# ML estimates (not calculations)

Calculations on the (10-1) face of Sr5Ge2N6 [C2/m] with ML-DFT-r2SCAN yield an E_surf of 0.8 J/m². Calculations on the (111) face of Ga2PtY [Fm-3m] with ML-RPBE yield a RPBE adsorption energy of H of -0.1 eV. With ML-HSE06 with spin–orbit coupling, we obtain for the In0.875Al0.125As0.75Sb0.25/In0.0625Al0.8125Ga0.125As0.1875Sb0.8125 heterojunction (substrate: InAs(001)) (remark: this method failed a lab check) a valence band offset (first layer relative to the second layer) of 0.0 eV. With ML-DFT-r2SCAN, we obtain for ScBaNaGe2O7 [P2_1/m] (remark: without LO-TO splitting) an ω_max(Γ) of 866 cm-1.